Surrogate-model predictions

| crystal | space group | case | functional | remark | result |
|---|---|---|---|---|---|
| cubic Y2O3 | Ia-3 | F on O's site next to Li on Y's site | estimated HSE06 | shallow levels aren't counted | (+/0) CTL above the VBM 0.99 eV |
| HfZrO4 | Pc | Ga on Hf's site next to Sc on Zr's site, an ordered alloy | ML-predicted HSE06 | shallow levels aren't counted | (+/0) CTL above the VBM 0.57 eV |
| w-AlN | - | Sb–Zr complex (SbAl–ZrAl) | ML-HSE06 | shallow levels aren't counted | (+/0) CTL above the VBM 4.16 eV |
| 4H-SiC | P6<sub>3</sub>mc, no. 186 | Bi–S complex (BiSi–SC) | ML-predicted HSE06 | shallow levels aren't counted | (3+/+) CTL above the VBM 1.12 eV |
| β-Ga<sub>2</sub>O<sub>3</sub> | C2/m, no. 12 | C–Li complex (C<sub>i</sub>–Li<sub>i</sub>) | ML-estimated HSE06 | shallow levels aren't counted | (2+/+) CTL above the VBM 2.76 eV |
| alpha-quartz SiO<sub>2</sub> | P3<sub>2</sub>21, no. 154 | P–vacancy complex (PO–VO) | surrogate HSE06 | shallow levels aren't counted | acceptor ionization energy (0/−) 4.49 eV |
| hexagonal GaN | - | complex of an interstitial Cl atom and an interstitial vanadium atom | estimated HSE06 | shallow levels aren't counted | (3+/2+) CTL above the VBM 1.13 eV |
| h-BN | P63/mmc | Cd on B's site next to Cl on N's site | ML-HSE06 | shallow levels aren't counted | (+/0) CTL above the VBM 4.6 eV |
| monoclinic ZrO2 | P21/c | interstitial Cl next to interstitial H | ML-HSE06 | shallow levels aren't counted | (3+/2+) CTL above the VBM 0.32 eV |
| HfO2 | Pca21 | Lu on Hf's site next to N on O's site | ML-HSE06 | shallow levels aren't counted | (2+/+) CTL above the VBM 1.79 eV |